- AsFLiLuO4 [Pna21]: ML-HSEsol predicted band gap 6.4 eV